Surrogate-model predictions

Compound & Theory & Remark & Ideal work of separation [J m⁻²] \\
\hline
film of rhombohedral Ga₂O₃(0001) on Ar(111) & ML-estimated r²SCAN+rVV10 & - & 0.2 \\
film of NiAl(111) on V(100) & ML-estimated r²SCAN+rVV10 & - & 4.3 \\
film of CuAl₂(110) on WSi₂(101) & ML-estimated r²SCAN+rVV10 & - & 2.9 \\
Pm-3m VIr3(110) on P-3m1 TiTe2(0001) & ML-estimated r²SCAN+rVV10 & - & 1.9 \\
film of CuPN₂(100) on Cs₂TeBr₆(111) & ML-estimated r²SCAN+rVV10 & - & 0.5 \\
film of Ag₂ZnSnS₄(001) on ScF₃(100) & ML-estimated r²SCAN+rVV10 & - & 0.3 \\
film of NiSi₂(110) on ScPt(110) & ML-estimated r²SCAN+rVV10 & - & 2.5 \\
film of Ra(110) on ThSe(100) & ML-estimated r²SCAN+rVV10 & - & 0.6 \\
In(101)/Mo₂N(001) & ML-estimated r²SCAN+rVV10 & this method has passed no lab check, and failed one on pairs that react & 2.1 \\
film of Pm(0001) on Co₂Si(100) & ML-estimated r²SCAN+rVV10 & - & 4.1 \\
film of cubic TaN(100) on Si(110) & ML-estimated r²SCAN+rVV10 & this method failed a lab check: work of separation & 2.2 \\
film of ScPd₃(111) on PrMg(111) & ML-estimated r²SCAN+rVV10 & - & 2.9 \\
film of Ta₄AlC₃(0001) on HfB₂(101̄1) & ML-estimated r²SCAN+rVV10 & - & 4.5 \\
Tl(0001)/NiSi(210) & ML-estimated r²SCAN+rVV10 & this method has passed no lab check, and failed one on pairs that react & 1.5 \\
film of Y₃Ge₅(011) on KZnF₃(100) & ML-estimated r²SCAN+rVV10 & this method failed a lab check: work of separation & 1.4 \\
P63/mcm Hf5Al3N(10-11) on Pm-3m Ti3AlN(110) & ML-estimated r²SCAN+rVV10 & - & 3.9 \\